Estimates for ideal, clean interfaces

{"formula": "interface between Rh(111) and Sn-terminated Zr2SnC(0001)", "xc": "surrogate r²SCAN+rVV10", "remark": "this method has passed no lab check, and failed one on pairs that react", "work of separation [J/m²]": 3.77}
{"formula": "L10 NbIr(110)/cubic Si(110) interface", "xc": "surrogate r²SCAN+rVV10", "remark": "this method failed a lab check: work of separation", "work of separation [J/m²]": 4.05}
{"formula": "fcc Cu(110)/rhombohedral InF3(01-12) interface", "xc": "surrogate r²SCAN+rVV10", "remark": "this method failed a lab check: work of separation", "work of separation [J/m²]": 0.99}
{"formula": "Pnma ZrGe(110) on I4mm BaSrTi2O6(100) [perovskite (110)]", "xc": "surrogate r²SCAN+rVV10", "remark": "this method failed a lab check: work of separation", "work of separation [J/m²]": 1.99}
{"formula": "Cu3Au-type PaIr3(100)/zinc-blende AlSb(100) interface", "xc": "surrogate r²SCAN+rVV10", "remark": "this method failed a lab check: work of separation", "work of separation [J/m²]": 3.65}
{"formula": "I4/mcm Zr2Ni(110) on I-42d CuAlSe2(101)", "xc": "surrogate r²SCAN+rVV10", "remark": "this method failed a lab check: work of separation", "work of separation [J/m²]": 2.45}
{"formula": "trigonal PtSe2(0001)/orthorhombic Cu3Sn(021) interface", "xc": "surrogate r²SCAN+rVV10", "work of separation [J/m²]": 0.76}
{"formula": "hcp Lu(0001)/cubic SnTe(111) interface", "xc": "surrogate r²SCAN+rVV10", "remark": "this method failed a lab check: work of separation", "work of separation [J/m²]": 2.21}
{"formula": "tetragonal TiAl(001)/D022 NbGa3(112) interface", "xc": "surrogate r²SCAN+rVV10", "work of separation [J/m²]": 3.93}
{"formula": "R-3m MoB2(10-11) on I41/amd YPO4(100)", "xc": "surrogate r²SCAN+rVV10", "remark": "this method failed a lab check: work of separation", "work of separation [J/m²]": 1.22}
{"formula": "orthorhombic LaRh(010)/fcc Th(110) interface", "xc": "surrogate r²SCAN+rVV10", "work of separation [J/m²]": 2.02}
{"formula": "columbite CaNb2O6(010)/monoclinic InTaO4(110) interface", "xc": "surrogate r²SCAN+rVV10", "work of separation [J/m²]": 1.19}
{"formula": "C15 YRh2(100)/cubic CdS(100) interface", "xc": "surrogate r²SCAN+rVV10", "remark": "this method failed a lab check: work of separation", "work of separation [J/m²]": 2.19}
{"formula": "half-Heusler YPtSb(110)/monoclinic Nb2O5(001) interface", "xc": "surrogate r²SCAN+rVV10", "work of separation [J/m²]": 1.5}
{"formula": "tetragonal Y2BiO2(101)/β-TeO3(11-20) interface", "xc": "surrogate r²SCAN+rVV10", "remark": "this method failed a lab check: work of separation", "work of separation [J/m²]": 3.55}
{"formula": "bcc W(100)/delafossite PtCoO2(11-20) interface", "xc": "surrogate r²SCAN+rVV10", "work of separation [J/m²]": 4.29}
{"formula": "hexagonal Cd(0001)/orthorhombic W2C(010) interface", "xc": "surrogate r²SCAN+rVV10", "work of separation [J/m²]": 2.32}
{"formula": "Cmcm SrSn(001) on P-6m2 NbN(10-10)", "xc": "surrogate r²SCAN+rVV10", "work of separation [J/m²]": 1.23}
{"formula": "Pm-3m LuMg(111) on Fm-3m NiSi2(111)", "xc": "surrogate r²SCAN+rVV10", "work of separation [J/m²]": 2.76}
{"formula": "hexagonal Zr(0001)/hexagonal Nb4AlC3(0001) interface", "xc": "surrogate r²SCAN+rVV10", "work of separation [J/m²]": 4.52}
{"formula": "interface between Ni(111) and Ta-terminated tungsten carbide-structured TaN(10−11)", "xc": "surrogate r²SCAN+rVV10", "remark": "this method has passed no lab check, and failed one on pairs that react", "work of separation [J/m²]": 4.58}
{"formula": "Cmcm YGe(111) on Fm-3m Li2S(111)", "xc": "surrogate r²SCAN+rVV10", "remark": "this method failed a lab check: work of separation", "work of separation [J/m²]": 0.62}
{"formula": "A15 Nb3Au(110)/tetragonal TaP(103) interface", "xc": "surrogate r²SCAN+rVV10", "work of separation [J/m²]": 4.09}
{"formula": "tetragonal ZrAl3(101)/fcc Au(110) interface", "xc": "surrogate r²SCAN+rVV10", "work of separation [J/m²]": 3.44}
{"formula": "cubic GaAs(100)/monoclinic Gd3BiO3(100) interface", "xc": "surrogate r²SCAN+rVV10", "work of separation [J/m²]": 1.06}
{"formula": "hexagonal NbB2(0001)/rhombohedral Al2O3(01-12) interface", "xc": "surrogate r²SCAN+rVV10", "remark": "this method failed a lab check: work of separation", "work of separation [J/m²]": 2.3}
{"formula": "cubic BaSnO3(100)/cubic Li2S(110) interface", "xc": "surrogate r²SCAN+rVV10", "work of separation [J/m²]": 1.18}
{"formula": "Cmc21 Sr2Nb2O7(010) on P2/c YTaO4(010)", "xc": "surrogate r²SCAN+rVV10", "work of separation [J/m²]": 0.68}
{"formula": "interface between Pd(001) and Nb2O5(111)", "xc": "surrogate r²SCAN+rVV10", "remark": "this method failed a lab check: a work of adhesion's change between two substrates", "work of separation [J/m²]": 1.13}
{"formula": "P63/mmc Hf(10-10) on Pca21 ZrO2(100)", "xc": "surrogate r²SCAN+rVV10", "remark": "this method failed a lab check: work of separation", "work of separation [J/m²]": 2.62}
{"formula": "interface between Sr(111) and MoO2(010)", "xc": "surrogate r²SCAN+rVV10", "remark": "this method has passed no lab check, and failed one on pairs that react", "work of separation [J/m²]": 2.48}
{"formula": "Fm-3m YH2(111) on P63/mmc Dy(0001)", "xc": "surrogate r²SCAN+rVV10", "work of separation [J/m²]": 1.98}